Machine-learning estimates, not calculations

Crystal & Case & Functional & Binding energy (positive if they attract) (In_Si(-1) + N_i(+1) → In_Si–N_i(0)) [eV] \\
\hline
3C-SiC & N at an interstitial site and In at a site normally held by Si side by side & ML-HSE06 & 0.79 \\